| crystal | space group | system | method | remark | (+/0) thermodynamic transition level above the valence band edge [eV] |
|---|---|---|---|---|---|
| Bi$_2$Co$_3$Ta$_3$O$_{15}$ | C2/m | C atom occupying an O lattice site | ML-r²SCAN with HSE06 band edges | further charges may be stable | 2.06 |
| K7RbAg24Se16 | Imm2 | interstitial K | ML-HSE06 | further charges may be stable | 0.77 |